According to ML-r²SCAN+rVV10, amorphous Zr61Pd39 oxynitride with 59% N (remark: a learned potential made the glass) has a modulus of elasticity of 122 GPa.

At the ML-r²SCAN level, NbZn2Ni5Ir2Rh3 in R-3m shows an intraband plasma frequency of 3.35 eV.